Neural-network predictions for real and hypothetical materials (not simulated directly)

| Formula | Space group | Case | Method | Remark | Result |
|---|---|---|---|---|---|
| NbSe2Cl2 | P-1 | W at the Nb position | an ML model of the study of a defect (r2SCAN+rVV10, against HSE06's band edges) | further charges may be stable | E_f(defect) at EF = (EV + EC)/2 for the most favorable chemical potentials 1.08 eV |
| AgHg2AlS4 | I-42m | Li at the Hg position, under the most favorable growth conditions for the defect | ML-r2SCAN with HSE06 band edges | further charges may be stable | defect formation energy at mid-gap 0.28 eV |
| Bi12SnO20 | I23 | interstitial O, under the most favorable growth conditions for the defect | ML-r2SCAN with HSE06 band edges | further charges may be stable | defect formation energy at mid-gap 1.62 eV |
| AsSeF | P2_1/m | F-on-Se antisite, under the most favorable growth conditions for the defect | ML-r2SCAN+rVV10 with HSE06 band edges | further charges may be stable | defect formation energy at mid-gap 1.13 eV |
| KUSbO6 | Ima2 | U vacancy defect, under the most favorable growth conditions for the defect | ML-r2SCAN with HSE06 band edges | further charges may be stable | defect formation energy at mid-gap 6.78 eV |
| Ta4Co5As5 | I-4 | S on As's site, in the growth that favours it most | ML-r2SCAN with HSE06 band edges | further charges may be stable | defect formation energy at mid-gap 0.97 eV |
| LaInO3 | Pnma | Ca on La's site, in the growth that favours it most | ML-r2SCAN with HSE06 band edges | further charges may be stable | defect formation energy at mid-gap 0.25 eV |
| Al4SnO7 | Pmn2_1 | Co at the Sn position, under the most favorable growth conditions for the defect | ML-r2SCAN with HSE06 band edges | further charges may be stable | defect formation energy at mid-gap 1.35 eV |
| C13H12N2O3 | P-1 | H vacancy defect, under the most favorable growth conditions for the defect | ML-r2SCAN+rVV10 with HSE06 band edges | further charges may be stable | defect formation energy at mid-gap 1.57 eV |
| K2Pu3UCu2S8 | P4mm | K on U's site, in the growth that favours it most | ML-r2SCAN with HSE06 band edges | further charges may be stable | defect formation energy at mid-gap 0.84 eV |
| Rb3CaMg2Br9 | P-3c1 | interstitial H | an ML model of the study of a defect (r2SCAN+rVV10, against HSE06's band edges) | further charges may be stable | E_f(defect) at EF = (EV + EC)/2 for the most favorable chemical potentials 2.26 eV |
| NaSbSeS | Cc | Na vacancy defect, under the most favorable growth conditions for the defect | ML-r2SCAN+rVV10 with HSE06 band edges | further charges may be stable | defect formation energy at mid-gap 0.33 eV |
| YN | Fm-3m | Fe on Y's site, in the growth that favours it most | ML-r2SCAN with HSE06 band edges | further charges may be stable | defect formation energy at mid-gap 2.62 eV |
| Ba2TiO4 | P21/c | interstitial H, in the growth that favours it most | ML-r2SCAN with HSE06 band edges | further charges may be stable | defect formation energy at mid-gap 0.75 eV |
| InS | R-3m | Bi at the S position, under the most favorable growth conditions for the defect | ML-r2SCAN+rVV10 with HSE06 band edges | further charges may be stable | defect formation energy at mid-gap 1.21 eV |
| BaLa2O4 | Fd-3m | F at the O position, under the most favorable growth conditions for the defect | ML-r2SCAN with HSE06 band edges | further charges may be stable | defect formation energy at mid-gap -1.11 eV |
| Cs2NaErCl6 | Fm-3m | S on Cl's site, in the growth that favours it most | ML-r2SCAN+rVV10 with HSE06 band edges | further charges may be stable | defect formation energy at mid-gap 1.24 eV |
| GeSi3C4 | Pmn2_1 | Co at the C position | an ML model of the study of a defect (r2SCAN+rVV10, against HSE06's band edges) | further charges may be stable | E_f(defect) at EF = (EV + EC)/2 for the most favorable chemical potentials 4.47 eV |
| Ag2BeGeO4 | P2_1 | Sb at the Ge position | an ML model of the study of a defect (r2SCAN, against HSE06's band edges) | further charges may be stable | E_f(defect) at EF = (EV + EC)/2 for the most favorable chemical potentials 1.06 eV |
| LaSi9As8 | P2_1/c | C at the As position, under the most favorable growth conditions for the defect | ML-r2SCAN with HSE06 band edges | further charges may be stable | defect formation energy at mid-gap 1.80 eV |
| SrSc2(SeO3)4 | P-1 | interstitial Sr, under the most favorable growth conditions for the defect | ML-r2SCAN with HSE06 band edges | further charges may be stable | defect formation energy at mid-gap 3.73 eV |
| PbLa2S4 | I-42d | interstitial Zn | an ML model of the study of a defect (r2SCAN, against HSE06's band edges) | further charges may be stable | E_f(defect) at EF = (EV + EC)/2 for the most favorable chemical potentials 1.48 eV |
| Ca5ZnO6 | C2/m | Cl in an interstitial position | an ML model of the study of a defect (r2SCAN, against HSE06's band edges, with one trapped carrier's self-interaction removed) | further charges may be stable | E_f(defect) at EF = (EV + EC)/2 for the most favorable chemical potentials 4.32 eV |
| Na2CuP | Pnma | P vacancy, in the growth that favours it most | ML-r2SCAN with HSE06 band edges | further charges may be stable | defect formation energy at mid-gap 1.54 eV |
| ScInS3 | Cmc2_1 | Cl at the S position, under the most favorable growth conditions for the defect | ML-r2SCAN+rVV10 with HSE06 band edges | further charges may be stable | defect formation energy at mid-gap 0.45 eV |
| Li3AlGa2B6O15 | P2 | O vacancy defect, under the most favorable growth conditions for the defect | ML-r2SCAN with HSE06 band edges | further charges may be stable | defect formation energy at mid-gap 2.15 eV |
| Mg2TaN3 | C2/m | Cu in an interstitial position, under the most favorable growth conditions for the defect | ML-r2SCAN with HSE06 band edges | further charges may be stable | defect formation energy at mid-gap 3.53 eV |
| Mg2NiO3 | P-3m1 | Mg vacancy defect, under the most favorable growth conditions for the defect | ML-r2SCAN with HSE06 band edges | further charges may be stable | defect formation energy at mid-gap 0.41 eV |
| Ba2Sn | Pnma | K at the Ba position, under the most favorable growth conditions for the defect | ML-r2SCAN with HSE06 band edges | further charges may be stable | defect formation energy at mid-gap 0.24 eV |
| LiAuCl4 | C2/c | Eu at the Li position, under the most favorable growth conditions for the defect | ML-r2SCAN with HSE06 band edges | further charges may be stable | defect formation energy at mid-gap 1.01 eV |
| CaTi2O5 | Pnma | interstitial Ca, under the most favorable growth conditions for the defect | ML-r2SCAN with HSE06 band edges | further charges may be stable | defect formation energy at mid-gap -0.40 eV |
| orthorhombic CdP2 | - | O in an interstitial position, under the most favorable growth conditions for the defect | ML-r2SCAN with HSE06 band edges | further charges may be stable | defect formation energy at mid-gap 1.45 eV |